Crystal, Space group, Functional, Atomisation energy per atom [eV per atom]
Na3TaS4, No. 62, ML-r2SCAN+rVV10, 4.3
P22H22In2O6, P-1, ML-r2SCAN+rVV10, 3.4